{"formula": "Si6AsP5", "sg": "P-1", "xc": "ML-DFT (r2SCAN)", "ΔHf [eV atom⁻¹]": -0.16}
{"formula": "Al0.69Ba0.28Zn0.03O1.34 glass", "xc": "ML-DFT (r2SCAN)", "remark": "a learned potential made the glass", "zero-frequency dielectric constant": 10.3}
{"formula": "Hf2ZnO5", "sg": "Cmcm", "xc": "ML-hybrid DFT (HSE06)", "ion-clamped dielectric constant": 3.57}
{"formula": "La6Si2SnAs2", "sg": "P4/mmm", "xc": "ML-r2SCAN+rVV10", "ΔHf [eV atom⁻¹]": -1.11}
{"formula": "B10H12Cl2O6S2", "sg": "P2_1/c", "xc": "ML-r2SCAN+rVV10", "effective hole mass [m0]": 6.7}
{"formula": "Cu3BSe4", "sg": "I-42m", "xc": "ML-PBEsol with spin–orbit coupling", "electron-phonon resistivity at 300 K [μΩ-cm]": 39.7}
{"formula": "W0.5B0.35Hf0.15 glass", "xc": "ML-DFT (r2SCAN)", "remark": "a learned potential made the glass", "energy of formation ΔEf [eV atom⁻¹]": -0.05}
{"formula": "Al0.25Ga0.75As0.5625P0.1875Sb0.25/Si0.125Ge0.84375Sn0.03125 heterojunction on a (001) Ge substrate", "xc": "ML-HSE06 with spin–orbit coupling", "remark": "this method failed a lab check", "barrier height for electrons going from the first layer to the second layer [eV]": -0.23}
{"formula": "TaP (20-21) surface", "sg": "P-62m", "xc": "ML-DFT (r2SCAN)", "surface energy σ [J/m^2]": 2.29}
{"formula": "Cs2ZrI5Br", "sg": "I4mm", "case": "(114) surface", "xc": "ML-r2SCAN+rVV10", "valence band maximum below the vacuum level [eV]": 6.01}
{"formula": "AuCa2Sb", "sg": "Fm-3m", "case": "Ge on the Sb site", "xc": "ML-hybrid DFT (HSE06)", "remark": "further charges may be stable", "E(0/-) - E_VBM [eV]": 0.00}
{"formula": "La5Au2N2", "sg": "Ima2", "case": "(010) surface", "xc": "ML-DFT (r2SCAN)", "E_vac − EF [eV]": 2.57}
{"formula": "HfTiGeOx glass (Hf:Ti:Ge = 57:39:4)", "xc": "ML-r2SCAN+rVV10", "remark": "a learned potential made the glass", "tensile modulus [GPa]": 136}
{"formula": "Nb2Sn2O5", "sg": "P2_1/c", "case": "(Sn_Nb + Nb_Sn) defect complex, charge: 0", "xc": "ML-DFT (r2SCAN)", "energy cost of swapping two nearby atoms [eV]": 3.42}
{"formula": "Mo2VTi (110) surface", "sg": "Fm-3m", "xc": "ML-DFT (r2SCAN)", "surface energy σ [J/m^2]": 2.50}
{"formula": "a-Lu0.5Sc0.5O0.91N0.39/GaN heterojunction", "xc": "ML-r2SCAN with hybrid band edges", "remark": "a learned potential made the glass; this method failed a lab check", "conduction band discontinuity (barrier for electrons) [eV]": 1.02}
{"formula": "S0.35Ge0.2Sb0.16Se0.16Si0.13 glass", "xc": "an ML model of a learned potential", "density [g/cm³]": 3.53}
{"formula": "amorphous As82Ti18 oxide", "xc": "an ML model of a learned potential", "density [g/cm³]": 3.64}
{"formula": "CaBSeS", "sg": "R-3", "xc": "ML-DFT (r2SCAN)", "κL (avg., isotopically pure, 300 K, r2SCAN-BTE) [W/(m K)]": 2.49}
{"formula": "Ta16MnMg7O48 (11-1) surface", "sg": "C2/m", "xc": "ML-r2SCAN+U", "surface energy σ [J/m^2]": 1.27}
{"formula": "NdPt2(110) [Fd-3m]/CuCrO2(1-102) [R-3m] stack, fit 2", "xc": "ML-r2SCAN+rVV10 with HSE06 band edges", "remark": "this method failed a lab check; 4f levels left out", "Schottky barrier height for electrons [eV]": 1.57}
{"formula": "AlP/AlP0.6875Sb0.3125 on GaAs(001)", "xc": "ML-HSE06 with spin–orbit coupling", "remark": "this method failed a lab check", "barrier height for holes going from the first layer to the second layer [eV]": -0.78}
{"formula": "solid solution of iron in titanium at a temperature of 750 K", "xc": "ML-DFT (r2SCAN)", "Gibbs energy of GB segregation [eV]": -0.38}
{"formula": "AuK4BrCl2", "sg": "P2/m", "xc": "ML-DD-r2SCANH with spin-orbit coupling", "estimated band gap Eg [eV]": 5.29}